## tetragonal lanthanum oxyfluoride (101) covered by cubic barium oxide (100)
ML-r²SCAN+rVV10 results
remark: this method failed a lab check
work of separation (WoS): 0.64 J/m2

## tetragonal Ti5Te4(100) covered by tetragonal dititanium nitride (110)
ML-r²SCAN+rVV10 results
remark: this method failed a lab check
work of separation (WoS): 2.06 J/m2

## cubic barium telluride (100) covered by cubic YMg(111), lattice match 2
ML-r²SCAN+rVV10 results
remark: this method failed a lab check
work of separation (WoS): 0.83 J/m2

## half-Heusler YNiSb(110) covered by tetragonal copper gallium diselenide (110)
ML-r²SCAN+rVV10 results
remark: this method failed a lab check
work of separation (WoS): 1.28 J/m2

## P3221 SiO2(01-11) on R-3m Al4C3(0001)
ML-r²SCAN+rVV10 results
remark: this method failed a lab check
work of separation (WoS): 1.49 J/m2

## orthorhombic PtGeSe(010) covered by tetragonal PrSF(001)
ML-r²SCAN+rVV10 results
remark: this method failed a lab check
work of separation (WoS): 0.75 J/m2

## orthorhombic Na2PtO2(001) covered by CuAu-type NbIr(100), lattice match 2
ML-r²SCAN+rVV10 results
remark: this method failed a lab check
work of separation (WoS): 1.67 J/m2

## hexagonal perovskite Ba5Nb4O15(0001) covered by cubic rubidium oxide (100)
ML-r²SCAN+rVV10 results
remark: this method failed a lab check
work of separation (WoS): 0.94 J/m2